Values estimated by a neural network for real and hypothetical materials (not simulated directly).

ML-r²SCAN predicts that Zr5Pb3 on top of AlAs(001) has a specific interface energy γi of 0.09 J/m².
ML-r²SCAN gives CuSe2 on top of H-terminated diamond(111) a specific interface energy γi of -0.57 J/m².
ML-r²SCAN gives CuS2 on 6H-SiC(000-1) a specific interface energy γi of 0.76 J/m².
ML-r²SCAN predicts that ScRh on top of 3C-SiC(001) has a specific interface energy γi of 1.32 J/m².
ML-r²SCAN predicts that HfRh on top of ZnS(110) has a specific interface energy γi of 0.09 J/m².
ML-r²SCAN predicts that Mo2C on top of In2AsP(001) has a specific interface energy γi of 1.30 J/m².
ML-r²SCAN predicts that ErS on GaSb(001) has a specific interface energy γi of 0.27 J/m².
ML-r²SCAN gives TaPt3 on GaN(10-10) a specific interface energy γi of 1.62 J/m².
ML-r²SCAN gives YRh on top of InP(001) a specific interface energy γi of -0.66 J/m².
ML-r²SCAN predicts that Zr5Si3 on 3C-SiC(001) has a specific interface energy γi of 1.99 J/m².
ML-r²SCAN predicts that ZrB12 on Si(110), with segregated Be has a specific interface energy γi of 1.08 J/m².
ML-r²SCAN gives Ni2B on CdS(0001) a specific interface energy γi of 1.42 J/m².
ML-r²SCAN gives Ir2Si on InAs(001) a specific interface energy γi of 1.08 J/m².
ML-r²SCAN gives PtCoO2 on 6H-SiC(0001) a specific interface energy γi of -3.86 J/m².
ML-r²SCAN predicts that ScGa on top of ZnO(10-10) has a specific interface energy γi of -3.57 J/m².
ML-r²SCAN predicts that Pd2B on AlGaN2(0001) has a specific interface energy γi of 1.29 J/m².
ML-r²SCAN gives LaGa2 on InAlAs2(110) a specific interface energy γi of 0.03 J/m².
ML-r²SCAN gives WNi4 on top of diamond(001) a specific interface energy γi of 3.59 J/m².
ML-r²SCAN gives AuZn on top of Si(110), with Mo segregated at the interface a specific interface energy γi of 0.85 J/m².
ML-r²SCAN predicts that AuCu on top of β-Ga2O3(-201) has a specific interface energy γi of 1.48 J/m².
ML-r²SCAN predicts that HfC on top of Si(001), with Sn segregated at the interface has a specific interface energy γi of 1.41 J/m².
ML-r²SCAN gives TiNi on top of In2AsP(110) a specific interface energy γi of -0.10 J/m².
ML-r²SCAN predicts that CuS on top of diamond(111) has a specific interface energy γi of 3.47 J/m².
ML-r²SCAN gives TaRh3 on AlN(10-10) a specific interface energy γi of 2.56 J/m².